Machine-learning estimates, not calculations

{"formula": "CsCl-type TbZn(111)/fcc Ag(100) interface", "xc": "surrogate r²SCAN+rVV10", "work of separation [J m-2]": 2.26}
{"formula": "hexagonal YCu5(10-10)/rhombohedral AlF3(0001) interface", "xc": "surrogate r²SCAN+rVV10", "remark": "this method failed a lab check: work of separation", "work of separation [J m-2]": 1.55}
{"formula": "Immm Nb3B4(001) on F-43m ZnS(110)", "xc": "surrogate r²SCAN+rVV10", "remark": "this method failed a lab check: work of separation", "work of separation [J m-2]": 2.25}
{"formula": "cubic LaTe(100)/antiperovskite K3OI(100) interface", "xc": "surrogate r²SCAN+rVV10", "remark": "this method failed a lab check: work of separation", "work of separation [J m-2]": 1.39}
{"formula": "R-3m LiPb(10-11) on Pm-3m TbHg(110)", "xc": "surrogate r²SCAN+rVV10", "work of separation [J m-2]": 1.53}
{"formula": "cubic TmAu(110)/rhombohedral Zr3O(10-11) interface", "xc": "surrogate r²SCAN+rVV10", "work of separation [J m-2]": 2.66}
{"formula": "cubic LaZn(110)/cubic CeO2(110) interface", "xc": "surrogate r²SCAN+rVV10", "remark": "this method failed a lab check: work of separation", "work of separation [J m-2]": 2.81}
{"formula": "α-Li3N(10-10)/rhombohedral Ga2O3(10-11) interface", "xc": "surrogate r²SCAN+rVV10", "work of separation [J m-2]": 2.07}
{"formula": "TiSi2(010) (Fddd)/hexagonal TaSi2(0001) interface", "xc": "surrogate r²SCAN+rVV10", "work of separation [J m-2]": 4.14}
{"formula": "rutile-type TiO2(110) covered by Ag(001)", "xc": "surrogate r²SCAN+rVV10", "remark": "this method failed a lab check: a work of adhesion's change between two substrates", "work of separation [J m-2]": 1.07}
{"formula": "α-Pt2Si(112)/β-K2SO4(100) interface", "xc": "surrogate r²SCAN+rVV10", "remark": "this method failed a lab check: work of separation", "work of separation [J m-2]": 0.34}
{"formula": "cubic MgPd(111)/fcc Pt(110) interface", "xc": "surrogate r²SCAN+rVV10", "work of separation [J m-2]": 4.19}